formula; method; remark; work of separation W_sep [J m-2]
Zn(0001) on NaTaO3(001) (orthorhombic perovskite structure); ML-r2SCAN+rVV10; this method failed a lab check; 0.53